Surrogate-model predictions

1. Nb3Pt (111) (Pm-3n) on a TmIn3 (111) (Pm-3m) substrate: ML-predicted r²SCAN+rVV10 work of separation W_sep 3 J m-2
2. Fm-3m VN(100) on P6/mmm AlB2(0001): ML-predicted r²SCAN+rVV10 work of separation W_sep 1.76 J m-2